Read every value below as a machine-learned estimate of what the stated method would give, not as a calculation or measurement. Some random noise has been added.

Next is Mg substituting for Si at an interface site in the GdSi2/Si(001) stack (remark: an idealized interface), where ML-estimated DFT-r2SCAN puts the interfacial segregation energy (energy at the preferred interface site, taking the semiconductor interior as zero) at -2.37 eV.
The value we adopt for the ML-estimated DFT-r2SCAN segregation energy of the Te_Si substitutional defect placed at the Ni-on-Si(001) interface (remark: an idealized interface) is about -2.42 eV.
ML-estimated DFT-r2SCAN | a single Cr interstitial at the interface of Ge(001) with an overlayer of ZrGe (FeB type) (remark: an idealized interface) | energy of segregation (dopant at the optimal interface site minus dopant in the semiconductor) | -3.0 eV
For reference, the ML-estimated DFT-r2SCAN interfacial segregation energy for the Li_i defect at the interface between Os and Si(111) (remark: an idealized interface) is -0.1 eV.
